Machine-learning estimates, not calculations

body-centered tetragonal In(101) on hexagonal NiAs(10-10) was studied in ML-estimated r²SCAN+rVV10, where its W_sep equals 1.43 J/m2.
Within ML-estimated r²SCAN+rVV10, C2/c Cu6Sn5(100) on P4/mmm TiAl(001) is found to have a W_sep of 3.47 J/m2.
Within ML-estimated r²SCAN+rVV10, Pnma ZrPtGe(101) on P-421c Pd4Se(100) is found to have a W_sep of 3.85 J/m2.
Within ML-estimated r²SCAN+rVV10, monoclinic Nb2Se(001) on fcc Pt(100) is found to have a W_sep of 2.8 J/m2.
a film of Be(0001) on C-terminated tungsten carbide-structured WC(0001) was studied in ML-estimated r²SCAN+rVV10 (remark: this method has passed no lab check, and failed one on pairs that react), where its W_sep equals 6.05 J/m2.
Within ML-estimated r²SCAN+rVV10, I4/mcm Hf2Ge(101) on Fm-3m Cu(111) is found to have a W_sep of 3.18 J/m2.
TiSi2(010) (Cmcm) on cubic ZrRh3(100) was studied in ML-estimated r²SCAN+rVV10, where its W_sep equals 5.36 J/m2.
cubic Nb3Pt(111) on rhombohedral Sb2Te3(0001) was studied in ML-estimated r²SCAN+rVV10 (remark: this method failed a lab check: work of separation), where its W_sep equals 2.82 J/m2.
Within ML-estimated r²SCAN+rVV10, trigonal SnSe2(0001) on tetragonal Bi2O2Se(101) is found to have a W_sep of 0.35 J/m2.
Within ML-estimated r²SCAN+rVV10, rock-salt TbTe(100) on rhombohedral Cs2O(0001) (remark: this method failed a lab check: work of separation) is found to have a W_sep of 0.32 J/m2.
Within ML-estimated r²SCAN+rVV10, rhombohedral CaCN2(01-12) on tetragonal HgCdTe2(100) [zincblende (110)] is found to have a W_sep of 0.35 J/m2.
Within ML-estimated r²SCAN+rVV10, Fm-3m Co2FeGa(100) on P-3m1 La2O2S(01-11) (remark: this method failed a lab check: work of separation) is found to have a W_sep of 1.52 J/m2.